Estimates, from a fitted model

Columns: ML-estimated thermal conductivity k [W m⁻¹ K⁻¹]; ML-estimated formation enthalpy [eV/atom]; ML-estimated bulk modulus [GPa]; ML-estimated melting temperature [K]
Cu3NbS3.92Se0.08 = 3.80 -0.71 43.2 1400
Fe1.3NaO12PS2V0.7 = 2.57 -1.93 52 1000
hexagonal RbScF4 (No. 174) = 2.17 -3.88 43.0 1100
Gd2.94Fe5Pb0.06O12 = 4.27 -2.53 156 1900
CuAsS2 = 1.79 -0.27 51 770
ZnSnP0.2As1.8 = 2.72 -0.25 63 1000
tetragonal La0.99Y0.01Zn0.6Sb2 (No. 129) = 8.7 -0.90 65 1500
Ca1.008Mg0.984Fe0.005Mn0.0027Ni0.0003C2O6 = 5.7 -2.39 98 1300
cubic CoRu2.4Fe0.6 (No. 204) = 35.0 0.03 246 1800
TlIO4 = 1.10 -0.51 32.5 750
Ba3Al2As4 = 1.23 -1.11 41.1 1600
Sc1.38Ag0.5Se2.62 = 1.58 -1.50 67 1600
Na5CdSi2As5 = 1.23 -0.45 35.1 1100
ScTeSb = 9.8 -1.04 64 1600
Dy5(GeP)2 = 2.50 -1.26 82 2000
SrPbBiSe3F = 0.67 -1.38 42.9 1200